{"compound": "orthorhombic La2TiO5", "system": "(203) face", "method": "ML-r²SCAN", "E_surf [J m-2]": 0.8}
{"compound": "Pd5In3 on a Si(110) substrate", "method": "ML-r²SCAN", "γ_int [J m-2]": 0.3}
{"compound": "BaSrTl2At3I3", "space_group": "P1, No. 1", "method": "ML-r²SCAN", "incompressibility [GPa]": 12}
{"compound": "bcc Hf", "system": "dilute limit of Bi doping", "method": "ML-r²SCAN", "enthalpy of solution from the pure element [eV]": -0.3}
{"compound": "P63/mmc ZrNi3(0001) on Fm-3m K2O(111)", "method": "ML-r2SCAN+rVV10", "remark": "this method failed a lab check", "ideal work of separation (W_sep) [J m-2]": 0.5}
{"compound": "Ge7OsTe16", "space_group": "I-4", "method": "ML-r2SCAN+rVV10", "effective mass of holes [m₀]": 1.0}
{"compound": "CuGaTi2O6", "space_group": "C2/m, No. 12", "system": "neutral oxygen monovacancy (VO), in the oxygen-rich limit", "method": "ML-r²SCAN", "formation energy E_f [eV]": 4.7}
{"compound": "RbC3O3N7", "space_group": "Pca2_1, No. 29", "method": "ML-HSE", "electronic contribution to the dielectric constant": 2.6}
{"compound": "SiAs4S8", "space_group": "F-43m, No. 216", "method": "ML-HSE", "electronic contribution to the dielectric constant": 9}
{"compound": "SrIn2SnO6", "space_group": "R3, No. 146", "system": "(0001) face", "method": "ML-r²SCAN", "VBM depth below vacuum [eV]": 4.4}
{"compound": "La2PtAu3Al4", "space_group": "P-4m2", "method": "ML-r²SCAN", "shear modulus μ [GPa]": 37}
{"compound": "TiVS4", "space_group": "P4/nbm", "method": "ML-r2SCAN+rVV10", "incompressibility [GPa]": 43}
{"compound": "H13W6C6NO6", "space_group": "P-1, No. 2", "method": "ML-DD-RSH-CAM with spin-orbit coupling", "estimated energy band gap [eV]": 2.6}
{"compound": "Fm-3m Li3Sb(110) on P42/mnm GeO2(101), fit 2", "method": "ML-r2SCAN+rVV10", "remark": "this method failed a lab check", "ideal work of separation (W_sep) [J m-2]": 1.7}
{"compound": "Zr4W5Se", "space_group": "Cmcm, No. 63", "system": "(010) face", "method": "ML-r²SCAN", "E_surf [J m-2]": 0.5}
{"compound": "Y2Te3O12", "space_group": "Pc, No. 7", "system": "substitutional magnesium impurity at the yttrium site (MgY), Δμ at the growth limit of lowest defect ΔHf", "method": "ML-r2SCAN with HSE06 band edges", "remark": "further charges may be stable", "E_form (EF at midgap) [eV]": 1.6}
{"compound": "Ba3In6Ag2Sn2Sb3", "space_group": "P3m1", "method": "ML-r²SCAN", "estimated energy band gap [eV]": 0.0}
{"compound": "O3Cu7", "space_group": "C2/m", "method": "ML-r²SCAN", "estimated energy band gap [eV]": 0.0}
{"compound": "PtIr/a-HfO2 stack", "method": "ML-r²SCAN", "remark": "a learned potential made the glass; this method failed a lab check", "Φm,eff [eV]": 5.0}
{"compound": "Na2HgGeSe4", "space_group": "I-4, No. 82", "method": "ML-HSE06+D3", "estimated energy band gap [eV]": 2.2}
{"compound": "CuHf/a-ZrO2 stack", "method": "ML-r²SCAN", "remark": "a learned potential made the glass", "unrelaxed interfacial separation energy per unit area [J m-2]": 3.8}
{"compound": "Fm-3m Ba2MgWO6(100) on R3m AlSe(0001)", "method": "ML-r2SCAN+rVV10", "remark": "this method failed a lab check", "ideal work of separation (W_sep) [J m-2]": 0.4}
{"compound": "Ba3AuIn2", "space_group": "C2/c", "system": "(010) surface", "method": "ML-r²SCAN", "E_vac − EF [eV]": 2.3}
{"compound": "interface between Pt(111) and anti-CdI2-structured Ta2C(01−11)", "method": "ML-r2SCAN+rVV10", "remark": "this method failed a lab check", "separation work [J m-2]": 4.8}
{"compound": "Ca5(BO3)3Cl", "space_group": "C2221", "method": "ML-r²SCAN", "average electron effective mass [m₀]": 0.6}
{"compound": "MgNi5As4", "space_group": "C2/m, No. 12", "method": "ML-r2SCAN+rVV10", "estimated energy band gap [eV]": 0.0}
{"compound": "interface between Ru(0001) and β-NaFeO2-structured LiGaO2(010)", "method": "ML-r2SCAN+rVV10 with HSE06 band edges", "n-type barrier height [eV]": 1.6}
{"compound": "CsReBrCl3", "space_group": "Ama2", "method": "ML-r2SCAN+rVV10", "shear modulus μ [GPa]": 7}
{"compound": "NaSr2IO6", "space_group": "P2_1/c, No. 14", "method": "ML-r²SCAN", "remark": "without LO-TO splitting", "highest phonon wavenumber at q = 0 (without LO–TO splitting) [cm⁻¹]": 731}
{"compound": "Ag3InGeO5", "space_group": "Amm2", "method": "ML-r²SCAN", "remark": "without LO-TO splitting", "highest phonon wavenumber at q = 0 (without LO–TO splitting) [cm⁻¹]": 750}
{"compound": "MoO2Cl2", "space_group": "Pmm2, No. 25", "system": "interstitial chlorine (Cl_i)", "method": "ML-HSE", "remark": "further charges may be stable", "(+/0) defect level above the top of the valence band [eV]": 2.0}
{"compound": "YIn7O12", "space_group": "R-3, No. 148", "system": "neutral oxygen monovacancy (VO), in the oxygen-rich limit", "method": "ML-r²SCAN", "formation energy E_f [eV]": 4.3}